A fitted model's guesses for possibly hypothetical materials (not simulated directly):

Formula & Method & VBM of the film relative to the substrate [eV] \\
\hline
La₂TiO₅ (100) [Pnma] covered by LaGaO₃ (100) [Pnma], fit 2 & ML-r2SCAN+rVV10 with HSE06 band edges & -0.15 \\
Ca₂PI (101̄4) [R3̄m] covered by ZnSb (100) [Pbca] & ML-r2SCAN+rVV10 with HSE06 band edges & 0.92 \\
CsICl₂ (011̄2) [R3̄m] covered by MgI₂ (0001) [P3̄m1] & ML-r2SCAN+rVV10 with HSE06 band edges & 0.02 \\
RbLuS₂ (0001) [R3̄m] covered by CaSO₄ (100) [Cmcm] & ML-r2SCAN+rVV10 with HSE06 band edges & -6.49 \\